cubic SnF3(111) covered by cubic NiAl(110); ML-r2SCAN+rVV10 (remark: this method failed a lab check); work of separation: 0.72 J/m²